A substitutional osmium impurity at the molybdenum site (OsMo) in trigonal MoSeS in #164 was studied in ML-r2SCAN+rVV10 with HSE06 band edges (remark: further charges may be stable), where its donor level (0/+) above Ev equals 0.4 eV. A substitutional gallium impurity at the beryllium site (GaBe) in orthorhombic Be2PN3 in #36 was studied in ML-r2SCAN with HSE06 band edges (remark: further charges may be stable), where its donor level (0/+) above Ev equals 5.2 eV.